Neither calculated nor measured, every value below is a machine-learned model's estimate of what the named method would find. Some random noise has been added.

The estimated HSE06 result for the overall binding energy of a vacancy decorated with two Bi and two B on adjacent substitutional sites in Ge (Fd-3m) (remark: all defects neutral) is about 3.9 eV.
What does estimated HSE06 give for the neutral-pair binding energy of a complex of W occupying one Ge site and an extra Al atom between lattice sites at nearest-neighbour separation in germanium? about 1.9 eV.
When a complex of one C atom in an interstitial position and one Sn atom in place of a host Si atom at nearest-neighbour separation in SiGe is treated with estimated HSE06, the pair binding energy (energy of the isolated neutral defects minus that of the neutral pair) is 0.8 eV.
Estimated HSE06 pair binding strength (energy by which the neutral pair lies below its separate neutral constituents) for a single Ru atom replacing Si and the W-on-Si substitution on neighbouring sites in SiGe, ordered as zinc blende (the real alloy is random): 0.41 eV.
System: substitutional W with an interstitial Fe atom as its nearest neighbour in germanium; functional: estimated HSE06; neutral-pair binding energy (positive when the pair is more stable than its separate neutral parts): 1.9 eV.
Q: What is the estimated HSE06 binding energy for a substitutional Mn atom next to a substitutional Re atom in Si (Fd-3m) (remark: all defects neutral)? A: 1.79 eV.
In the case of a single Pt interstitial trapped by a vacancy decorated with four Mg on adjacent substitutional sites in Si (Fd-3m), the interstitial trapping energy (energy before capture minus energy after, neutral charge states throughout) from estimated HSE06 is about 2.8 eV.
If estimated HSE06 is used for a vacancy decorated with one B on adjacent substitutional sites in Si with a single Li interstitial attached, the resulting interstitial binding energy (relative to the existing neutral cluster and a distant neutral interstitial, positive if bound) is 2.0 eV.
With exchange and correlation described by estimated HSE06, the binding energy for the Co_i defect paired with an extra Al atom between lattice sites at nearest-neighbour distance in SiGe, ordered as zinc blende (the real alloy is random) (remark: all defects neutral) is about 1.1 eV.
Method: estimated HSE06; property: capture energy (drop in energy on adding one neutral interstitial to the neutral cluster); structure: an interstitial Ni atom added to a monovacancy with one B substituted in its first shell in germanium; value: about 3.45 eV.
With exchange and correlation described by estimated HSE06, the binding energy (drop in energy from two distant neutral defects to one neutral pair) for an interstitial B atom and one Ru atom in place of a host Ge atom in adjacent positions in the SiGe lattice is 2.45 eV.
Result for a vacancy whose nearest neighbours include three In in germanium, estimated HSE06 level, total association energy (energy released when the vacancy and all dopants come together, all species neutral): 2.8 eV.
Our estimated HSE06 estimate of the total binding energy (fully separated minus clustered, neutral charge states throughout) for a vacancy whose nearest neighbours include one Mg and one Se in germanium is 4.3 eV.
The estimated HSE06 data give the binding energy (energy released when two neutral defects form a neutral pair) for a complex of substitutional Cr and an extra Pt atom between lattice sites at nearest-neighbour separation in germanium as 1.5 eV.
In the case of the In-on-Si substitution immediately neighbouring Li on the Si sublattice in SiGe, ordered as zinc blende (the real alloy is random), the defect-pair binding energy (all species neutral, positive for attraction) from estimated HSE06 is 0.4 eV.
Note that the estimated HSE06 defect-pair binding energy (all species neutral, positive for attraction) for a pair of adjacent defects in germanium comprising substitutional Hf on the Ge site and an interstitial F atom is 1.9 eV.
For the neutral-pair binding energy (positive when the pair is more stable than its separate neutral parts) of interstitial N and the vanadium interstitial in adjacent positions in the SiGe (F-43m) lattice, estimated HSE06 yields 2.06 eV.
The table lists the estimated HSE06 binding energy (neutral pair relative to its separate neutral parts, positive if bound) for a defect pair in SiGe, ordered as zinc blende (the real alloy is random) with a single Ru atom replacing Ge next to an extra Au atom between lattice sites as 1.6 eV.
